ML-DFT (r2SCAN) predicts that Na2HfAl9 in P4/mmm has an incompressibility of 67 GPa. ML-DFT (r2SCAN) gives orthorhombic Mg2Ga2Si2Pd3Rh3 in Cmmm, No. 65 an incompressibility of 158 GPa. ML-r²SCAN+rVV10 predicts that Tl5AcS4 in C2/m has an incompressibility of 23.8 GPa. ML-DFT (r2SCAN) gives LaNiBN in P4/nmm an incompressibility of 159 GPa. ML-DFT (r2SCAN) predicts that Ag7CdIn4 in C2/m has an incompressibility of 79 GPa. ML-r²SCAN+rVV10 gives tetragonal LiMg23ON7F24 in P4mm, No. 99 an incompressibility of 125 GPa. ML-DFT (r2SCAN) predicts that cubic Au2ZrGa in Fm-3m, No. 225 has an incompressibility of 142 GPa. ML-DFT (r2SCAN) gives Ca2MgTa3Bi8As10N4 in P4/mmm an incompressibility of 55 GPa. ML-DFT (r2SCAN) gives orthorhombic Mo3ZnGa5 in Fdd2, No. 43 an incompressibility of 165 GPa. ML-DFT (r2SCAN) predicts that trigonal Ca3ReC in P3m1, No. 156 has an incompressibility of 38.8 GPa. ML-DFT (r2SCAN) predicts that cubic Ca3LaLi4 in Im-3m, No. 229 has an incompressibility of 17.4 GPa. ML-DFT (r2SCAN) predicts that rhombohedral Er18Zr3Ni14Sn4 in R3m, No. 160 has an incompressibility of 87 GPa.